Learned estimates of DFT results for real and hypothetical materials (not calculations)

IrPd2Ag [P-1] by ML-DFT (r2SCAN) => plasma frequency along the direction where it is highest 4.75 eV
YSc9Si2B2Ir6 [P-3m1] by ML-DFT (r2SCAN) => plasma frequency along the direction where it is highest 2.84 eV
Y5Sn4 [Cmce] by ML-DFT (r2SCAN) => plasma frequency along the direction where it is highest 2.38 eV
YMg2ScIrW [P21/c] by ML-DFT (r2SCAN) => plasma frequency along the direction where it is highest 3.53 eV
Cr7Ge2Pd2Se16 [I41/amd] by ML-DFT (r2SCAN) => plasma frequency along the direction where it is highest 1.47 eV
CaLaNi2 [Amm2] by ML-DFT (r2SCAN) => plasma frequency along the direction where it is highest 3.71 eV
Sr3AgPd8 [R3m] by ML-DFT (r2SCAN) => plasma frequency along the direction where it is highest 3.36 eV
AgFe6Bi [P4/mmm] by ML-DFT (r2SCAN) => plasma frequency along the direction where it is highest 4.96 eV
Y2ScNi3Ge4 [P-4m2] by ML-DFT (r2SCAN) => plasma frequency along the direction where it is highest 4.18 eV
HfMgV3Cu2Mo2 [I4/mmm] by ML-DFT (r2SCAN) => plasma frequency along the direction where it is highest 3.70 eV
NiCu4Zn5 [P4/mmm] by ML-DFT (r2SCAN) => plasma frequency along the direction where it is highest 8.29 eV
SrCoCuN [P-421m] by ML-DFT (r2SCAN) => plasma frequency along the direction where it is highest 2.52 eV
LaMgAu2Ga [I-4m2] by ML-DFT (r2SCAN) => plasma frequency along the direction where it is highest 5.49 eV
Y11ZnSi6Ni4Ir [C2/m] by ML-DFT (r2SCAN) => plasma frequency along the direction where it is highest 2.33 eV
ScFe2Pt2Au2 [I41/amd] by ML-DFT (r2SCAN) => plasma frequency along the direction where it is highest 4.67 eV
VMnB2 [Amm2] by ML-DFT (r2SCAN) => plasma frequency along the direction where it is highest 3.66 eV